Neural-network predictions for materials that may not exist (not simulated directly)

At the ML-r²SCAN+rVV10 level, 1L SnSe in contact with Zr(0001) shows an unrelaxed work of separation W_sep of 4.22 J m-2. At the ML-r²SCAN+U level, LaCeO2At2 [P4mm] shows an electron effective mass of 7.1 m0. At the ML-r2SCAN meta-GGA level, Ca2Gd2O5 [P-3] shows a ΔHf of -3.43 eV atom⁻¹. According to ML-r²SCAN+rVV10 with HSE06 band edges, 1L GeSe in contact with Sn(101) (remark: this method failed a lab check) has a barrier height ΦBn of 0.93 eV. According to ML-r²SCAN+rVV10, a film of Cs2HgO2(001) [I4/mmm] on WSe2(0001) [P6_3/mmc] (remark: this method failed a lab check) has an interfacial work of separation of 0.24 J m-2. According to ML-r²SCAN+rVV10, 1L WSSe (Se side down) in contact with In(001) has an unrelaxed work of separation W_sep of 0.38 J m-2. At the ML-r2SCAN meta-GGA level, CaMg2 on GaAs(001) shows a γ_int of -1.16 J m-2. At the ML-r²SCAN+rVV10 level, amorphous (SiO2)0.718(La2O3)0.218(Al2O3)0.064 (remark: a learned potential made the glass) shows a formation energy E_f of -3.31 eV atom⁻¹. According to ML-r2SCAN meta-GGA, AuPd2Pt6 [P1] has a predicted band gap of 0.00 eV. According to ML-r2SCAN meta-GGA, dilute-limit Mn incorporation in gold has a solution enthalpy referenced to the pure solute element of -0.88 eV. At the ML-r2SCAN meta-GGA level, Na15In2B3Sb10 [C2221] shows an electron effective mass of 0.75 m0. At the ML-r2SCAN meta-GGA level, dilute-limit As incorporation in face-centered tetragonal indium shows a solution enthalpy referenced to the pure solute element of 0.44 eV. At the ML-r²SCAN with hybrid band edges level, amorphous Ge0.9Zr0.1O2 on InGaAs2 (remark: a learned potential made the glass; this method failed a lab check) shows a conduction band discontinuity (insulator relative to the semiconductor) of 1.87 eV. According to ML-r2SCAN meta-GGA, AsBiF4Pb2 [P3m1] has an electron effective mass of 0.34 m0. According to ML-r²SCAN+rVV10, 1L ZrSe3 in contact with Pd(100) has an unrelaxed work of separation W_sep of 2.00 J m-2. At the ML-r2SCAN meta-GGA level, Ba2Br12F2Ir2Na [P-1] shows a bulk modulus B of 16.4 GPa. At the ML-r2SCAN meta-GGA level, InNiPtZr [F-43m] shows a free-carrier plasma frequency of 4.38 eV. At the ML-HSE06 hybrid DFT level, F at the O position (F_O) in aluminum vanadate [P2/c] (remark: further charges may be stable) shows a transition level ε(1+/0) measured from the VBM of 1.94 eV. At the ML-r²SCAN+rVV10 with HSE06 band edges level, W(110) on C(111) (diamond structure) shows a barrier height ΦBn of 4.05 eV. At the ML-r2SCAN meta-GGA level, a neutral vacant O site (Vac_O) in Bi3O14Ru4Y [R-3m] (O-rich limit) shows an E_f of 2.90 eV. According to ML-r²SCAN+U, Ca2Mn8Ga2Co3O26 [P-6m2] (remark: without LO-TO splitting) has a top zone-centre optical mode of 757 cm-1. At the ML-HSE06 with spin–orbit coupling level, Cd0.5Hg0.5Te/Mg0.25Cd0.75Te, pseudomorphic on CdTe(001) (remark: this method failed a lab check) shows a CBO (second layer relative to the first layer) of 0.83 eV. At the ML-HSE06 hybrid DFT level, magnesium indium oxide [Pnma] shows a predicted band gap of 3.14 eV. According to ML-r²SCAN+rVV10, ordered AlSb0.5As0.5 [P-4m2] has an average linear thermal expansion coefficient at 300 K of 4.5 ×10⁻⁶ K⁻¹. At the ML-r²SCAN+rVV10 level, Ir(001) on HfC(001) (rock salt structure) (remark: this method failed a lab check) shows an interfacial work of separation of 3.89 J m-2. According to ML-r²SCAN with HSE06's shift, amorphous (SiO2)0.837(B2O3)0.145(Al2O3)0.017 (remark: a learned potential made the glass; this method failed a lab check) has a predicted Tauc gap of 8.10 eV. At the ML-HSE06 hybrid DFT level, the Bi2CoS4(011) surface [Pnma] (from the bulk band edges) shows a valence band maximum below the vacuum level of 5.96 eV. At the ML-r²SCAN on a learned potential's paths level, Sb migration by the interstitial mechanism in Cs2PdSb2 [Cmcm] (path: the easiest) shows an activation energy for migration of 0.42 eV. According to an ML model of a learned potential, amorphous Sc40Ti31Y29 oxide has a mass density (ρ) of 4.44 g/cm3. According to ML-r2SCAN meta-GGA, Al3B16Mn6Sn2Zr6 [P-3m1] has a bulk modulus B of 156 GPa. At the ML-r²SCAN+rVV10 level, amorphous Ge21P9Se37S33 (at.%) (remark: a learned potential made the glass) shows a mass density (ρ) of 3.30 g/cm3. At the ML-r²SCAN+rVV10 with HSE06 band edges level, O at the Sb position (O_Sb) in AsIn3Sb2 [Cc] (under the most favorable growth conditions for the defect) (remark: further charges may be stable) shows a formation energy with the Fermi level at midgap of 1.88 eV.